Properties predicted by machine learning for materials that may not exist

We ran ML-PBEsol with spin–orbit coupling on MoN [Pm-3m] and found that its resistivity at 300 K is 21.4 μΩ cm.
We ran ML-r2SCAN on In3 Ni1 Sb1 Si23 Tb1 [No. 44] and found that its resistivity at 300 K is 60 μΩ cm.
When Fe2 Ir2 Si4 Sr1 [No. 25] is calculated with ML-PBEsol, the resistivity at 300 K is 64 μΩ cm.
When NaCl-type PuBi is calculated with ML-PBEsol, the resistivity at 300 K is 57 μΩ cm.
When In6 Li1 Na12 [No. 148] is calculated with ML-PBEsol with spin–orbit coupling, the resistivity at 300 K is 63 μΩ cm.
When Ag3 In1 Ni2 [No. 155] is calculated with ML-r2SCAN, the resistivity at 300 K is 9.2 μΩ cm.
We ran ML-r2SCAN on B5 Hf3 Si1 [No. 160] and found that its resistivity at 300 K is 12.0 μΩ cm.
When Ta6Si5W9C5 [Pm-3] is calculated with ML-PBEsol, the resistivity at 300 K is 64 μΩ cm.
We ran ML-r2SCAN on As1 B2 [No. 191] and found that its resistivity at 300 K is 7.1 μΩ cm.
We ran ML-r2SCAN on SnSb2Pb12S8 [C2/m] and found that its resistivity at 300 K is 88 μΩ cm.
We ran ML-r2SCAN on Hg1 Mg2 [No. 189] and found that its resistivity at 300 K is 11.7 μΩ cm.
When NbMn4Rh [F-43m] is calculated with ML-r2SCAN, the resistivity at 300 K is 99 μΩ cm.
We ran ML-PBEsol on Gd3In5 [P3m1] and found that its resistivity at 300 K is 67 μΩ cm.
We ran ML-r2SCAN on Mn3 Ni1 [No. 139] and found that its resistivity at 300 K is 27.6 μΩ cm.
When In1 Pd2 Sc1 [No. 225] is calculated with ML-r2SCAN, the resistivity at 300 K is 17.3 μΩ cm.
When Al3 As3 Cs1 Sb1 Ti1 [No. 8] is calculated with ML-PBEsol, the resistivity at 300 K is 68 μΩ cm.